Ca6Sc9Al6Ga10 (P4/mbm) by ML-DFT (r2SCAN) → fraction of incident sunlight absorbed by an opaque specimen 42 %